Surrogate-model predictions

| Crystal | Space group | Case | Functional | Remark | Result |
|---|---|---|---|---|---|
| diamond (carbon) | - | Au–O defect pair (Au<sub>C</sub>–O<sub>i</sub>) | estimated HSE06 | - | binding energy for neutral pair from neutral constituents (positive if bound) 2.68 eV |
| cubic aluminum arsenide | - | B–Ni defect pair (B<sub>Al</sub>–Ni<sub>i</sub>) | ML-HSE06 | - | binding energy for (B<sub>Al</sub>–Ni<sub>i</sub>)<sup>••</sup> formed from B<sub>Al</sub><sup>×</sup> + Ni<sub>i</sub><sup>••</sup> (positive if bound) 0.14 eV |
| β-silicon nitride | No. 176 | Mn–O defect pair (Mn<sub>i</sub>–O<sub>i</sub>) | surrogate HSE06 | - | binding energy for (Mn<sub>i</sub>–O<sub>i</sub>)<sup>×</sup> formed from Mn<sub>i</sub><sup>•</sup> + O<sub>i</sub>′ (positive if bound) 2.78 eV |
| tetragonal ZrO<sub>2</sub> (zirconium dioxide) | No. 137 | interstitial Pt diffusion, tetragonal, q=0 | ML-estimated r²SCAN | - | migration barrier 1.54 eV |
| germanium-I | - | single vacancy next to interstitial vanadium | estimated HSE06 | shallow levels aren't counted | (-2/-1) charge transition level above the VBM 0.66 eV |
| alpha-Al2O3 | R-3c | C on O's site next to Sn on Al's site | ML-predicted HSE06 | - | binding energy for E<sub>F</sub> at the CBM (positive if bound) 0.07 eV |
| 3C-silicon carbide | No. 216 | B–Ge defect pair (B<sub>C</sub>–Ge<sub>Si</sub>) | ML-estimated HSE06 | - | binding energy for (B<sub>C</sub>–Ge<sub>Si</sub>)′ formed from B<sub>C</sub>′ + Ge<sub>Si</sub><sup>×</sup> (positive if bound) 0.1 eV |
| tetragonal SnO<sub>2</sub> (stannic oxide) | No. 136 | interstitial Fe diffusion, rutile, q=0 | ML-predicted HSE06 | - | migration barrier 0.4 eV |
| wurtzite aluminum nitride | No. 186 | Cl–Ga defect pair (Cl<sub>N</sub>–Ga<sub>N</sub>) | surrogate HSE06 | shallow levels aren't counted | (+1/+2) charge transition level above the VBM 2.72 eV |
| alpha-quartz SiO2 | P3221 | As on O's site next to a vacancy of Si | ML-HSE06 | shallow levels aren't counted | (-3/-1) charge transition level below the CBM 1.78 eV |
| zinc-blende gallium(III) arsenide | - | Mg–Ni defect pair (Mg<sub>Ga</sub>–Ni<sub>Ga</sub>) | ML-predicted HSE06 | shallow levels aren't counted | (-2/-1) charge transition level above the VBM 0.46 eV |
| alpha-gallium(III) nitride | - | Li–C defect pair (Li<sub>Ga</sub>–C<sub>i</sub>) | surrogate HSE06 | - | binding energy for (Li<sub>Ga</sub>–C<sub>i</sub>)′′ formed from Li<sub>Ga</sub>′′ + C<sub>i</sub><sup>×</sup> (positive if bound) 1.12 eV |
| cubic Y<sub>2</sub>O<sub>3</sub> (yttria) | No. 206 | interstitial Mn diffusion, bixbyite, q=0 | estimated r²SCAN | - | migration barrier 0.72 eV |
| monoclinic InGaZnO<sub>4</sub> (IGZO) | No. 10 | Zn–vacancy defect pair (Zn<sub>Ga</sub>–V<sub>Zn</sub>), modeled as an ordered alloy | ML-estimated HSE06 | - | binding energy for (Zn<sub>Ga</sub>–V<sub>Zn</sub>)′′′ formed from Zn<sub>Ga</sub>′ + V<sub>Zn</sub>′′ (positive if bound) -0.69 eV |
| silicon-I | - | C–Mn defect pair (C<sub>i</sub>–Mn<sub>i</sub>) | ML-HSE06 | - | binding energy for (C<sub>i</sub>–Mn<sub>i</sub>)<sup>×</sup> formed from C<sub>i</sub><sup>×</sup> + Mn<sub>i</sub><sup>×</sup> (positive if bound) 2.25 eV |
| bixbyite indium(III) oxide | No. 206 | Mn–vacancy defect pair (Mn<sub>In</sub>–V<sub>In</sub>) | surrogate HSE06 | - | binding energy for (Mn<sub>In</sub>–V<sub>In</sub>)′ formed from Mn<sub>In</sub><sup>×</sup> + V<sub>In</sub>′ (positive if bound) 0.79 eV |
| monoclinic HfO2 | P21/c | C on O's site next to interstitial Fe | surrogate HSE06 | - | binding energy for (C<sub>O</sub>–Fe<sub>i</sub>)′′ formed from C<sub>O</sub>′′ + Fe<sub>i</sub><sup>×</sup> (positive if bound) 0.65 eV |
| α-quartz germania | No. 152 | C–Hf defect pair (C<sub>O</sub>–Hf<sub>Ge</sub>) | estimated HSE06 | - | binding energy for neutral pair from neutral constituents (positive if bound) -0.55 eV |
| cubic BN (boron nitride) | No. 216 | interstitial Cr diffusion, zinc-blende, q=0 | estimated r²SCAN | - | migration barrier 1.53 eV |
| zinc-blende SiGe | No. 216 | Mg–Sr defect pair (Mg<sub>Si</sub>–Sr<sub>Si</sub>), modeled as an ordered alloy | ML-HSE06 | - | binding energy for (Mg<sub>Si</sub>–Sr<sub>Si</sub>)′′ formed from Mg<sub>Si</sub>′′ + Sr<sub>Si</sub><sup>×</sup> (positive if bound) 0.31 eV |
| bromellite (beryllia) | - | La–Y defect pair (La<sub>Be</sub>–Y<sub>Be</sub>) | ML-HSE06 | - | binding energy for E<sub>F</sub> at the VBM (positive if bound) -0.71 eV |
| cubic ZnSe (zinc(II) selenide) | No. 216 | interstitial P diffusion, zinc-blende, q=0 | ML-estimated r²SCAN | - | migration barrier 0.69 eV |
| zinc-blende ZnS | No. 216 | vacancy–F defect pair (V<sub>Zn</sub>–F<sub>i</sub>) | estimated HSE06 | - | binding energy for (V<sub>Zn</sub>–F<sub>i</sub>)<sup>•</sup> formed from V<sub>Zn</sub><sup>×</sup> + F<sub>i</sub><sup>•</sup> (positive if bound) 1.49 eV |
| 2H-molybdenum disulphide | - | Ca–W defect pair (Ca<sub>Mo</sub>–W<sub>Mo</sub>) | ML-predicted HSE06 | shallow levels aren't counted | (-1/0) charge transition level above the VBM 0.23 eV |